Approximate values from a learned model for materials that may not exist (not simulated directly):

[ML-DFT (r2SCAN)] Mg2SnSiAs4 (I-4): isochoric specific heat at 298 K = 0.369 J/(g K)
[ML-DFT (r2SCAN)] Ni6PdO8 (Fm-3m): isochoric specific heat at 298 K = 0.498 J/(g K)
[ML-DFT (r2SCAN)] Cs3(HSeO4)(SeO4) (P21/m): isochoric specific heat at 298 K = 0.377 J/(g K)
[ML-DFT (r2SCAN)] V2In6TeSe7 (Pmmm): isochoric specific heat at 298 K = 0.261 J/(g K)
[ML-DFT (r2SCAN)] Mo3Pd (Pm-3n): isochoric specific heat at 298 K = 0.239 J/(g K)
[ML-DFT (r2SCAN)] AlMn4Te8 (F-43m): isochoric specific heat at 298 K = 0.245 J/(g K)
[ML-DFT (r2SCAN)] ZnSe2 (Pa-3): isochoric specific heat at 298 K = 0.323 J/(g K)
[ML-r2SCAN+U] YScFe6O12 (C2/m): isochoric specific heat at 298 K = 0.577 J/(g K)
[ML-DFT (r2SCAN)] SnTeO4 (P213): isochoric specific heat at 298 K = 0.376 J/(g K)
[ML-r2SCAN+U] Ba8Sr4Zr3Si9O36 (R-3m): isochoric specific heat at 298 K = 0.433 J/(g K)
[ML-r2SCAN+U] Mn5VO6 (C2/m): isochoric specific heat at 298 K = 0.596 J/(g K)
[ML-r2SCAN+rVV10] ScGe21As3Se13S14 (Fmm2): isochoric specific heat at 298 K = 0.366 J/(g K)
[ML-DFT (r2SCAN)] LaAs2Sb (Pm): isochoric specific heat at 298 K = 0.236 J/(g K)
[ML-DFT (r2SCAN)] Mg2SiP4 (Pnma): isochoric specific heat at 298 K = 0.744 J/(g K)
[ML-DFT (r2SCAN)] YNb4B (P6/mmm): isochoric specific heat at 298 K = 0.287 J/(g K)
[ML-DFT (r2SCAN)] Li5MgScInO6 (Pna21): isochoric specific heat at 298 K = 0.828 J/(g K)
[ML-r2SCAN+rVV10] C6H8KN5O2 (C2/c): isochoric specific heat at 298 K = 1.05 J/(g K)
[ML-DFT (r2SCAN)] KBe2B3Cl2O6 (R32): isochoric specific heat at 298 K = 0.817 J/(g K)
[ML-DFT (r2SCAN)] Fe3W2Au9O24 (C2/m): isochoric specific heat at 298 K = 0.271 J/(g K)
[ML-DFT (r2SCAN)] Mg2SnGeP4 (I-4): isochoric specific heat at 298 K = 0.484 J/(g K)
[ML-DFT (r2SCAN)] IrW2 (P21/c): isochoric specific heat at 298 K = 0.133 J/(g K)
[ML-DFT (r2SCAN)] Ag3S4 (Fd-3m): isochoric specific heat at 298 K = 0.359 J/(g K)
[ML-r2SCAN+rVV10] Zr2Ge2As (Amm2): isochoric specific heat at 298 K = 0.291 J/(g K)
[ML-r2SCAN+rVV10] TeAu4SeF16 (Cm): isochoric specific heat at 298 K = 0.356 J/(g K)
[ML-r2SCAN+rVV10] HgBi3 (Pm-3m): isochoric specific heat at 298 K = 0.133 J/(g K)
[ML-DFT (r2SCAN)] KPrSiSe4 (Pc): isochoric specific heat at 298 K = 0.315 J/(g K)
[ML-r2SCAN+U] Ni2(AsO4)Cl (Immm): isochoric specific heat at 298 K = 0.524 J/(g K)
[ML-DFT (r2SCAN)] BiRuTcO6 (P-31c): isochoric specific heat at 298 K = 0.347 J/(g K)
[ML-r2SCAN+rVV10] Ac2TeS2 (R3m): isochoric specific heat at 298 K = 0.192 J/(g K)
[ML-DFT (r2SCAN)] NaMg3P3Pb2O15 (P-1): isochoric specific heat at 298 K = 0.487 J/(g K)
[ML-r2SCAN+rVV10] Y2Te3 (C2/m): isochoric specific heat at 298 K = 0.216 J/(g K)
[ML-DFT (r2SCAN)] Au4C3N (R-3m): isochoric specific heat at 298 K = 0.181 J/(g K)